Sr₂GeSe₄(010)/PdS₂(001) interface by ML-r2SCAN+rVV10 (remark: this method failed a lab check) → work of separation per unit area 0.40 J m-2
tetragonal YSi₂(001)/CdCl₂(0001) interface, fit 2 by ML-r2SCAN+rVV10 (remark: this method failed a lab check) → work of separation per unit area 0.21 J m-2
Ba₂ZnBi₂(010)/cubic CdS(110) interface, fit 2 by ML-r2SCAN+rVV10 (remark: this method failed a lab check) → work of separation per unit area 0.70 J m-2
hexagonal C(0001)/CdF₂(110) interface, fit 2 by ML-r2SCAN+rVV10 (remark: this method failed a lab check) → work of separation per unit area 0.41 J m-2
Mn₅Ge₃(101̄0)/cubic TaN(100) interface by ML-r2SCAN+rVV10 (remark: this method failed a lab check) → work of separation per unit area 2.20 J m-2
Rh(111)/Ti₆O(0001) interface by ML-r2SCAN+rVV10 (remark: this method failed a lab check) → work of separation per unit area 6.41 J m-2
Pm-3m CuAu3(110) on Pnma MoO3(100) by ML-r2SCAN+rVV10 (remark: this method failed a lab check) → work of separation per unit area 0.87 J m-2
Fm-3m AgBr(100) on Pbam Pb3O4(100) by ML-r2SCAN+rVV10 (remark: this method failed a lab check) → work of separation per unit area 0.51 J m-2
Au(111)/TiN(100) interface by ML-r2SCAN+rVV10 (remark: this method failed a lab check) → work of separation per unit area 1.58 J m-2
AlB2-type YSi₂(101̄1)/V₂AlC(0001) interface by ML-r2SCAN+rVV10 (remark: this method failed a lab check) → work of separation per unit area 3.86 J m-2
SnF₄(001)/LaYO₃(100) interface by ML-r2SCAN+rVV10 (remark: this method failed a lab check) → work of separation per unit area 1.28 J m-2
Sr₂NBr(101̄4)/hexagonal MoS₂(0001) interface by ML-r2SCAN+rVV10 (remark: this method failed a lab check) → work of separation per unit area 0.50 J m-2
Cu₃Sn(001)/AuSn₄(010) interface by ML-r2SCAN+rVV10 (remark: this method failed a lab check) → work of separation per unit area 1.28 J m-2
Pnnm CuSe2(101) on P4/nmm BiOCl(001) by ML-r2SCAN+rVV10 (remark: this method failed a lab check) → work of separation per unit area 0.27 J m-2
LaSF(101)/LuNiSb(110) interface by ML-r2SCAN+rVV10 (remark: this method failed a lab check) → work of separation per unit area 1.27 J m-2
Fm-3m KCl(100) on Fd-3m Ti2C(100) by ML-r2SCAN+rVV10 (remark: this method failed a lab check) → work of separation per unit area 0.60 J m-2